Values estimated by a neural network for possibly hypothetical materials

ML-r²SCAN run on ordered Zn0.25Hg0.75Ga2SeS3 (P321) finished: estimated band gap = 1.63 eV
ML-r²SCAN run on Ca3Sc4FeCu6Pt8 (I-4) finished: estimated band gap = 0.00 eV
ML-r²SCAN run on Ta2AsFe (P4/mmm) finished: estimated band gap = 0.00 eV
ML-r²SCAN+rVV10 run on CsK2Na4Mn2TlO8 (C2) finished: estimated band gap = 1.37 eV
ML-r²SCAN+rVV10 run on SbTe2Se2 (C2/m) finished: estimated band gap = 0.00 eV
ML-r²SCAN run on potassium americium oxide KAmO4 (P21/c) finished: estimated band gap = 0.80 eV
ML-r²SCAN+U run on ErNi6O8Cl (Fm-3m) (remark: 4f levels left out) finished: estimated band gap = 0.33 eV
ML-r²SCAN run on Ca14Y7Al2In7S38 (P-3m1) finished: estimated band gap = 1.95 eV